Surrogate-model predictions

Task: estimate the estimated r2SCAN+rVV10 result for Pm-3m VIr3(100) on I4/mmm Y2BiO2(101).
Answer: work of separation 2.5 J/m²

Q: What does estimated r2SCAN+rVV10 give for P63/mcm Zr5Ge3(10-10) on Pmc21 AlInN2(010) [wurtzite (10-10)] (remark: this method failed a lab check: work of separation)?
A: The work of separation is 3.1 J/m².